Properties predicted by machine learning for known or invented materials:

With ML-r2SCAN shifted to the HSE06 gap, we obtain for Rb2NbOF5 (space group I4mm) a threshold energy for direct absorption of 1 per micrometer of 6.6 eV.
Calculations on B1 Na1 P2 Rb2 (space group C2/c, no. 15) with ML-r2SCAN+rVV10 shifted to the HSE06 gap yield a threshold energy for direct absorption of 1 per micrometer of 2.9 eV.
With ML-r2SCAN+rVV10 shifted to the HSE06 gap, we obtain for N5 Rb2 S1 Sb3 (space group C2/c, no. 15) a threshold energy for direct absorption of 1 per micrometer of 2.3 eV.
With ML-r2SCAN+U shifted to the HSE06 gap, we obtain for Co1 Li3 Mn1 O6 (space group C2, no. 5) a threshold energy for direct absorption of 1 per micrometer of 2.9 eV.
Calculations on F7 K3 Th1 (space group Cm, no. 8) with ML-r2SCAN shifted to the HSE06 gap yield a threshold energy for direct absorption of 1 per micrometer of 8.7 eV.
Calculations on Na2US3 (space group C2/m) with ML-r2SCAN+rVV10 shifted to the HSE06 gap yield a threshold energy for direct absorption of 1 per micrometer of 2.5 eV.
With ML-r2SCAN+rVV10 shifted to the HSE06 gap, we obtain for Li3La4Ag9Te12 (space group P1) a threshold energy for direct absorption of 1 per micrometer of 1.9 eV.
Calculations on Lu2Tl6V2Te7S4 (space group Amm2) with ML-r2SCAN+rVV10 shifted to the HSE06 gap yield a threshold energy for direct absorption of 1 per micrometer of 1.6 eV.
Calculations on CsFr2CdCl5 (space group I4/mcm) with ML-r2SCAN+rVV10 shifted to the HSE06 gap yield a threshold energy for direct absorption of 1 per micrometer of 5.0 eV.
Calculations on Bi2 K2 Se6 U1 (space group C2/m, no. 12) with ML-r2SCAN+rVV10 shifted to the HSE06 gap yield a threshold energy for direct absorption of 1 per micrometer of 2.9 eV.
With ML-r2SCAN+rVV10 shifted to the HSE06 gap, we obtain for Ge1 Hg1 Na3 Se6 Tb1 (space group R-3, no. 148) a threshold energy for direct absorption of 1 per micrometer of 1.8 eV.
With ML-r2SCAN+rVV10 shifted to the HSE06 gap, we obtain for Ba1 S4 Si1 Sr1 (space group P2_1/m, no. 11) a threshold energy for direct absorption of 1 per micrometer of 4.4 eV.
Calculations on Bi1 Cl1 O2 Sr1 (space group Cmcm, no. 63) with ML-r2SCAN shifted to the HSE06 gap+SOC yield a threshold energy for direct absorption of 1 per micrometer of 4.5 eV.
With ML-r2SCAN shifted to the HSE06 gap, we obtain for B6 Cd4 O13 (space group I-43m, no. 217) a threshold energy for direct absorption of 1 per micrometer of 4.7 eV.
With ML-r2SCAN+rVV10 shifted to the HSE06 gap, we obtain for In1 S3 Y1 (space group Ama2, no. 40) a threshold energy for direct absorption of 1 per micrometer of 3.2 eV.
With ML-r2SCAN shifted to the HSE06 gap, we obtain for Cr1 O6 Sn1 Ti1 (space group P-1, no. 2) a threshold energy for direct absorption of 1 per micrometer of 2.1 eV.
With ML-r2SCAN+U+rVV10 shifted to the HSE06 gap, we obtain for CrOI3 (space group C2/m) a threshold energy for direct absorption of 1 per micrometer of 0.9 eV.
With ML-r2SCAN shifted to the HSE06 gap, we obtain for Cs2 Lu4 O7 (space group P-1, no. 2) a threshold energy for direct absorption of 1 per micrometer of 5.0 eV.
Calculations on Ba3CaHf2O8 (space group P-3m1) with ML-r2SCAN shifted to the HSE06 gap yield a threshold energy for direct absorption of 1 per micrometer of 5.8 eV.
Calculations on Ca1 Mg2 N1 Sb1 (space group P4/mmm, no. 123) with ML-r2SCAN shifted to the HSE06 gap yield a threshold energy for direct absorption of 1 per micrometer of 0.7 eV.
With ML-r2SCAN+U shifted to the HSE06 gap, we obtain for Ca4La2Th3MoP6O30 (space group P-1) a threshold energy for direct absorption of 1 per micrometer of 4.1 eV.
Calculations on Cs3 F1 O4 Te1 (space group P-43m, no. 215) with ML-r2SCAN+rVV10 shifted to the HSE06 gap yield a threshold energy for direct absorption of 1 per micrometer of 5.4 eV.
With ML-r2SCAN shifted to the HSE06 gap, we obtain for F7 Li1 Na1 Sb1 (space group P-6, no. 174) a threshold energy for direct absorption of 1 per micrometer of 7.5 eV.
Calculations on Ge20 H28 N2 O10 (space group P-1, no. 2) with ML-r2SCAN+rVV10 shifted to the HSE06 gap yield a threshold energy for direct absorption of 1 per micrometer of 3.6 eV.
Calculations on Bi2 Br1 O4 Y1 (space group P4/mmm, no. 123) with ML-r2SCAN shifted to the HSE06 gap yield a threshold energy for direct absorption of 1 per micrometer of 3.1 eV.
With ML-r2SCAN shifted to the HSE06 gap, we obtain for C2S (space group I4/mmm, no. 139) a threshold energy for direct absorption of 1 per micrometer of 7.0 eV.
Calculations on Ba1 F6 Mn1 Pd1 (space group P312, no. 149) with ML-r2SCAN+U shifted to the HSE06 gap yield a threshold energy for direct absorption of 1 per micrometer of 3.4 eV.
With ML-r2SCAN shifted to the HSE06 gap, we obtain for Gd4 Na2 O13 Rb2 Ta2 (space group C2/c, no. 15) a threshold energy for direct absorption of 1 per micrometer of 5.8 eV.
Calculations on C10H5Li2N3O4 (space group Cc, no. 9) with ML-r2SCAN+rVV10 shifted to the HSE06 gap yield a threshold energy for direct absorption of 1 per micrometer of 3.9 eV.
With ML-r2SCAN shifted to the HSE06 gap, we obtain for Hf2Ni2NbBi (space group I-42d) a threshold energy for direct absorption of 1 per micrometer of 0.9 eV.
With ML-r2SCAN shifted to the HSE06 gap, we obtain for La3 O7 U1 (space group Cmcm, no. 63) a threshold energy for direct absorption of 1 per micrometer of 4.5 eV.
With ML-r2SCAN+U shifted to the HSE06 gap, we obtain for Bi2 Mn1 O6 Sn1 (space group R3, no. 146) a threshold energy for direct absorption of 1 per micrometer of 3.5 eV.